Estimates for ideal, clean interfaces

With surrogate r2SCAN+rVV10, we obtain for Ba$_{2}$SnO$_{4}$(001)/ZnTe(100) an ideal work of separation (W$_{sep}$) of 0.92 J m-2.

Calculations on I4/mmm BaO2(001) on R-3m NaScO2(0001) with surrogate r2SCAN+rVV10 yield an ideal work of separation (W$_{sep}$) of 0.56 J m-2.

With surrogate r2SCAN+rVV10, we obtain for Cr$_{3}$C$_{2}$(001)/Zr$_{3}$Te(110) an ideal work of separation (W$_{sep}$) of 4.29 J m-2.

With surrogate r2SCAN+rVV10, we obtain for Nb$_{2}$GaC(0001)/Os(10$\bar{1}$0) an ideal work of separation (W$_{sep}$) of 6.22 J m-2.

With surrogate r2SCAN+rVV10, we obtain for Fd-3m YIr2(111) on I4/mmm MoSi2(110) an ideal work of separation (W$_{sep}$) of 3.73 J m-2.

Calculations on Ti$_{2}$AlN(0001)/YZn(111) with surrogate r2SCAN+rVV10 yield an ideal work of separation (W$_{sep}$) of 3.58 J m-2.

With surrogate r2SCAN+rVV10, we obtain for P63mc Ru7B3(10-10) on P-421m BaSe3(001) (remark: this method failed a lab check: work of separation) an ideal work of separation (W$_{sep}$) of 2.2 J m-2.

With surrogate r2SCAN+rVV10, we obtain for BiTaO$_{4}$(010)/SnO$_{2}$(101) an ideal work of separation (W$_{sep}$) of 0.61 J m-2.

Calculations on Fd-3m ScNi2(100) on Fd-3m HfMo2(100) with surrogate r2SCAN+rVV10 yield an ideal work of separation (W$_{sep}$) of 4.39 J m-2.

Calculations on CuSe$_{2}$(001)/YPO$_{4}$(110) with surrogate r2SCAN+rVV10 (remark: this method failed a lab check: work of separation) yield an ideal work of separation (W$_{sep}$) of 0.36 J m-2.

With surrogate r2SCAN+rVV10, we obtain for Sm(0001)/K$_{2}$PdCl$_{6}$(111) (remark: this method failed a lab check: work of separation) an ideal work of separation (W$_{sep}$) of 2.64 J m-2.

Calculations on P6/mmm SrPd5(10-10) on I41/a BaMoO4(001) with surrogate r2SCAN+rVV10 (remark: this method failed a lab check: work of separation) yield an ideal work of separation (W$_{sep}$) of 0.89 J m-2.

With surrogate r2SCAN+rVV10, we obtain for Co$_{2}$FeSi(100)/LaYO$_{3}$(100) (remark: this method failed a lab check: work of separation) an ideal work of separation (W$_{sep}$) of 1.87 J m-2.

Calculations on Im-3m Nb(111) on P63/mmc Sr(0001) with surrogate r2SCAN+rVV10 yield an ideal work of separation (W$_{sep}$) of 1.82 J m-2.

Calculations on YB$_{2}$(10$\bar{1}$1)/La$_{4}$Ti$_{3}$O$_{12}$(0001) with surrogate r2SCAN+rVV10 (remark: this method failed a lab check: work of separation) yield an ideal work of separation (W$_{sep}$) of 1.77 J m-2.

Calculations on Ta$_{2}$B(001)/Mo$_{2}$N(001) with surrogate r2SCAN+rVV10 yield an ideal work of separation (W$_{sep}$) of 5.46 J m-2.

Calculations on LaNi$_{2}$(110)/LiZn(100) with surrogate r2SCAN+rVV10 yield an ideal work of separation (W$_{sep}$) of 2.01 J m-2.

Calculations on I4/mcm Cr5B3(101) on Pm-3m FeCo(110) with surrogate r2SCAN+rVV10 yield an ideal work of separation (W$_{sep}$) of 5.06 J m-2.

Calculations on TiSb$_{2}$(112)/AuZn(100) with surrogate r2SCAN+rVV10 yield an ideal work of separation (W$_{sep}$) of 1.7 J m-2.

Calculations on YH$_{2}$(111)/CoSi$_{2}$(111) with surrogate r2SCAN+rVV10 yield an ideal work of separation (W$_{sep}$) of 2.75 J m-2.

With surrogate r2SCAN+rVV10, we obtain for Mg(10$\bar{1}$1)/Pr$_{2}$O$_{2}$Se(01$\bar{1}$1) (remark: this method failed a lab check: work of separation) an ideal work of separation (W$_{sep}$) of 0.86 J m-2.

With surrogate r2SCAN+rVV10, we obtain for Co$_{2}$MnSi(111)/BaPd(111) an ideal work of separation (W$_{sep}$) of 2.31 J m-2.

With surrogate r2SCAN+rVV10, we obtain for Cu$_{2}$CdGeTe$_{4}$(110)/InAs(110) an ideal work of separation (W$_{sep}$) of 0.73 J m-2.

With surrogate r2SCAN+rVV10, we obtain for BaNb$_{2}$O$_{6}$(010)/Cu$_{2}$SiSe$_{3}$(010) an ideal work of separation (W$_{sep}$) of 1.15 J m-2.

Calculations on CaPdF$_{6}$(01$\bar{1}$2)/YScO$_{3}$(001) with surrogate r2SCAN+rVV10 yield an ideal work of separation (W$_{sep}$) of 1.5 J m-2.

Calculations on Zr$_{3}$Te(110)/RbF(100) with surrogate r2SCAN+rVV10 (remark: this method failed a lab check: work of separation) yield an ideal work of separation (W$_{sep}$) of 0.78 J m-2.

With surrogate r2SCAN+rVV10, we obtain for GaP(110)/AlInN$_{2}$(100) [wurtzite (11-20)] an ideal work of separation (W$_{sep}$) of 1.13 J m-2.

With surrogate r2SCAN+rVV10, we obtain for Cr$_{5}$B$_{3}$(101)/cubic ZnS(110) (remark: this method failed a lab check: work of separation) an ideal work of separation (W$_{sep}$) of 2.17 J m-2.

With surrogate r2SCAN+rVV10, we obtain for TiN(001) on NiGe(011) (MnP structure) (remark: this method has passed no lab check, and failed one on pairs that react) a separation work of 1.47 J m-2.

With surrogate r2SCAN+rVV10, we obtain for SnO$_{2}$(101)/SrGa$_{4}$O$_{7}$(100) an ideal work of separation (W$_{sep}$) of 2.04 J m-2.

Calculations on P-3m1 Sb2Te(0001) on P4mm PbTiO3(100) with surrogate r2SCAN+rVV10 (remark: this method failed a lab check: work of separation) yield an ideal work of separation (W$_{sep}$) of 0.43 J m-2.

With surrogate r2SCAN+rVV10, we obtain for RuAs$_{2}$(001)/cubic ZrO$_{2}$(111) an ideal work of separation (W$_{sep}$) of 1.02 J m-2.